# A fitted model's guesses for possibly hypothetical materials (not first-principles results)

According to ML-r2SCAN+rVV10, Li₃TlO₃ in R-3c, no. 167 has a bulk modulus K of 96 GPa. According to ML-HSE, F incorporated on the O sublattice in MgPdPt₂O₆ in Cmmm, no. 65 (remark: further charges may be stable) has a (0/1−) acceptor level above the valence band of 1.67 eV. At the ML-r2SCAN+rVV10 with HSE06 band edges level, CoAl(110) bonded to quartz-type GeO₂(0001) shows an electron barrier height of 0.66 eV. According to ML-HSE, a Ge vacancy defect in RbYGeS₄ in P2₁/m, no. 11 (remark: further charges may be stable) has a (1+/0) donor level above the valence band of 1.26 eV. At the ML model of a dielectric-dependent hybrid + SOC level, the NaSbO₃/Ba₀.₅Sr₀.₅TiO₃ interface on a (001) NaNbO₃ substrate (remark: this method failed a lab check) shows a conduction band offset of the second layer with respect to the first layer of 0.99 eV. At the ML-HSE level, Al on Zn's site in LiZn2AlSe4 in I-42m (remark: further charges may be stable) shows a (1+/0) donor level above the valence band of 3.05 eV. According to ML-DD-RSH-CAM, As vacancy in MgSiAsP in Cc (remark: further charges may be stable) has a (1+/0) donor level above the valence band of 0.92 eV. At the ML-r2SCAN on a learned potential's paths level, Cu migration by the vacancy mechanism in Cu3Sn in P63/mmc (path: the easiest) shows a migration energy ΔEm of 0.54 eV. According to ML-r2SCAN+D3, amorphous Sb49S51 (remark: a learned potential made the glass) has a formation energy E_f of -0.17 eV/atom. According to ML-RPBE, Au₂Ti₄N₃(10-11) in P-3m1, no. 164 has a RPBE adsorption energy of C of 2.48 eV. At the ML-GGA-PBEsol level, BaSbSe₂S in I4/m, no. 87 shows an E_f of -0.97 eV/atom. According to an ML model of a dielectric-dependent hybrid + SOC, the Ba₀.₅Pb₀.₅HfO₃/Y₀.₅Bi₀.₅Sc₀.₇₅Lu₀.₂₅O₃ interface on a (001) PbSnO₃ substrate (remark: this method failed a lab check) has a conduction band offset of the second layer with respect to the first layer of 0.31 eV. According to ML-r²SCAN, Ce₂Cu₂In in P4/mbm, no. 127 has an unscreened plasma frequency of 2.45 eV. According to ML-HSE06 + SOC, the In₀.₈₇₅Ga₀.₁₂₅P/InAs₀.₃₁₂₅P₀.₆₈₇₅ interface on a (001) InP substrate (remark: this method failed a lab check) has a conduction band offset of the second layer with respect to the first layer of -0.17 eV. According to ML-r2SCAN+rVV10, Te₀.₈₂Sr₀.₁₈O₁.₈₂ glass (remark: a learned potential made the glass) has a ΔEf of -1.42 eV/atom. According to ML-r2SCAN with HSE06 band edges, the Mg₃La–Ga₂AsSb(110) interface (remark: this method failed a lab check) has an electron barrier height of 0.07 eV. At the ML-HSE06 on a learned potential's paths level, C migration by the vacancy mechanism in C14H6S4 in C2/c (charge: 3, path: the easiest) shows a migration energy ΔEm of 0.92 eV. According to ML-r2SCAN, quasi-harmonic to first order, Nb₃Co in Pm-3n, no. 223 has an average linear CTE at 300 K (r2SCAN) of 6.5 ppm/K. At the ML-GGA-PBEsol level, Pt₄Ag₄Ga in I4/mmm, no. 139 shows a predicted VBM–CBM gap of 0.00 eV. According to ML-r²SCAN, the Sc–β-Ga₂O₃(001) interface has an interface energy per unit area of -6.56 J/m^2. At the ML-r²SCAN level, SrIn₂Ge₆As₂ in P4mm, no. 99 shows a predicted VBM–CBM gap of 0.00 eV. At the ML-r²SCAN level, Zn₀.₄In₀.₃₇Sn₀.₂₃O₁.₄₁₅ glass (remark: a learned potential made the glass) shows a static relative permittivity of 15.2. At the ML-r2SCAN with HSE06 band edges level, Dy incorporated on the Cu sublattice in Cu₂Ga₂Se₃S in C2, no. 5 (growth conditions most conducive to defect formation) (remark: further charges may be stable) shows a defect formation energy at mid-gap of 2.70 eV. According to ML-r2SCAN+rVV10, amorphous Y81Cu19 oxide (remark: a learned potential made the glass) has a density ρ of 5.24 g/cm^3.